Values estimated by a neural network for possibly hypothetical materials (not first-principles results).

With ML-r2SCAN, we obtain for Sr3Li8CoTeAs5 (P-1) a maximum phonon frequency of 405 cm⁻¹. Calculations on AgNO3 (R3c) with ML-r2SCAN yield a maximum phonon frequency of 1427 cm⁻¹. Calculations on AlSnSeS2 (Pc) with ML-r2SCAN yield a maximum phonon frequency of 466 cm⁻¹. With ML-r2SCAN+rVV10, we obtain for Sr₄Ga₂Se₂S₅ (P4/mbm) a maximum phonon frequency of 396 cm⁻¹. Calculations on Ba2Cd2Sb2TeP6 (C2/m) with ML-r2SCAN+rVV10 yield a maximum phonon frequency of 412 cm⁻¹. Calculations on BaVTeO6 (P-31c) with ML-r2SCAN yield a maximum phonon frequency of 719 cm⁻¹. With ML-r2SCAN+rVV10, we obtain for RbAgS₄ (P2₁2₁2₁) a maximum phonon frequency of 472 cm⁻¹. Calculations on Na5BeAs3H6O11 (P21/m) with ML-r2SCAN yield a maximum phonon frequency of 3362 cm⁻¹. Calculations on Zr₂FeHCl₃ (Pmma) with ML-r2SCAN+rVV10 yield a maximum phonon frequency of 1314 cm⁻¹. With ML-r2SCAN+U, we obtain for Mn₂Ge₂O₇ (C2/m) a maximum phonon frequency of 974 cm⁻¹. With ML-r2SCAN+U, we obtain for RbCrV₂S₇ (P2/c) a maximum phonon frequency of 477 cm⁻¹. Calculations on NbZr₃C₄ (Pm-3m) with ML-r2SCAN yield a maximum phonon frequency of 663 cm⁻¹.